Estimated by a model fitted to DFT

estimated r2SCAN+rVV10 gives the Pt(111)/Cu$_2$CdSiS$_4$(010) interface (remark: this method failed a lab check: work of separation) a work of interfacial separation of 1.44 J/m^2. estimated r2SCAN+rVV10 predicts that Pm-3m NbO(110) on C2/m SrBi2O4(100) (remark: this method failed a lab check: work of separation) has a work of interfacial separation of 1.09 J/m^2.